A fitted model's guesses for possibly hypothetical materials:

In$_{0.1875}$Al$_{0.3125}$Ga$_{0.5}$As/In$_{0.75}$Al$_{0.25}$As$_{0.4375}$P$_{0.5625}$ heterojunction on a (110) GaAs substrate by ML-HSE06 + SOC (remark: this method failed a lab check) -> CBO (In$_{0.75}$Al$_{0.25}$As$_{0.4375}$P$_{0.5625}$ − In$_{0.1875}$Al$_{0.3125}$Ga$_{0.5}$As) -0.18 eV
In$_{0.125}$Ga$_{0.875}$As$_{0.1875}$Sb$_{0.8125}$/In$_{0.5625}$Al$_{0.4375}$As heterojunction on a (110) InAs substrate by ML-HSE06 + SOC (remark: this method failed a lab check) -> CBO (In$_{0.5625}$Al$_{0.4375}$As − In$_{0.125}$Ga$_{0.875}$As$_{0.1875}$Sb$_{0.8125}$) -0.26 eV
Si0.78125Ge0.21875/Si0.96875Sn0.03125 on InP(001) by ML-HSE06 + SOC (remark: this method failed a lab check) -> CBO (Si$_{0.96875}$Sn$_{0.03125}$ − Si$_{0.78125}$Ge$_{0.21875}$) -0.05 eV
In$_{0.75}$Ga$_{0.25}$As$_{0.875}$Sb$_{0.125}$/GaAs$_{0.3125}$Sb$_{0.6875}$ heterojunction on a (001) GaSb substrate by ML-HSE06 + SOC (remark: this method failed a lab check) -> CBO (GaAs$_{0.3125}$Sb$_{0.6875}$ − In$_{0.75}$Ga$_{0.25}$As$_{0.875}$Sb$_{0.125}$) 0.51 eV
Al$_{0.125}$Ga$_{0.875}$As$_{0.375}$Sb$_{0.625}$/Zn$_{0.8125}$Mg$_{0.1875}$Se$_{0.8125}$Te$_{0.1875}$ heterojunction on a (001) In$_{0.5625}$Ga$_{0.4375}$As substrate by ML-HSE06 + SOC (remark: this method failed a lab check) -> CBO (Zn$_{0.8125}$Mg$_{0.1875}$Se$_{0.8125}$Te$_{0.1875}$ − Al$_{0.125}$Ga$_{0.875}$As$_{0.375}$Sb$_{0.625}$) 0.00 eV
GaAs/GaAs$_{0.5}$Sb$_{0.5}$ heterojunction on a (001) GaAs substrate by ML-HSE06 + SOC (remark: this method failed a lab check) -> CBO (GaAs$_{0.5}$Sb$_{0.5}$ − GaAs) 0.19 eV
In$_{0.5625}$Al$_{0.4375}$As/In$_{0.125}$Al$_{0.625}$Ga$_{0.25}$As$_{0.1875}$Sb$_{0.8125}$ heterojunction on a (001) In$_{0.125}$Al$_{0.875}$Sb substrate by ML-HSE06 + SOC (remark: this method failed a lab check) -> CBO (In$_{0.125}$Al$_{0.625}$Ga$_{0.25}$As$_{0.1875}$Sb$_{0.8125}$ − In$_{0.5625}$Al$_{0.4375}$As) 0.76 eV
In$_{0.625}$Ga$_{0.375}$P/InP heterojunction on a (001) GaAs substrate by ML-HSE06 + SOC (remark: this method failed a lab check) -> CBO (InP − In$_{0.625}$Ga$_{0.375}$P) -0.19 eV
In$_{0.5}$Ga$_{0.5}$P/GaAs$_{0.125}$P$_{0.875}$ heterojunction on a (001) GaAs substrate by ML-HSE06 + SOC (remark: this method failed a lab check) -> CBO (GaAs$_{0.125}$P$_{0.875}$ − In$_{0.5}$Ga$_{0.5}$P) -0.10 eV
Al0.875Ga0.125N/Mg0.125Zn0.875O on AlN(0001) by ML-HSE06 + SOC (remark: this method failed a lab check) -> CBO (Mg$_{0.125}$Zn$_{0.875}$O − Al$_{0.875}$Ga$_{0.125}$N) -1.43 eV
In$_{0.625}$Al$_{0.1875}$Ga$_{0.1875}$Sb/InSb heterojunction on a (001) GaSb substrate by ML-HSE06 + SOC (remark: this method failed a lab check) -> CBO (InSb − In$_{0.625}$Al$_{0.1875}$Ga$_{0.1875}$Sb) -0.20 eV
GaAs0.875P0.125/Al0.6875Ga0.3125As on In0.25Al0.75As(001) by ML-HSE06 + SOC (remark: this method failed a lab check) -> CBO (Al$_{0.6875}$Ga$_{0.3125}$As − GaAs$_{0.875}$P$_{0.125}$) 0.32 eV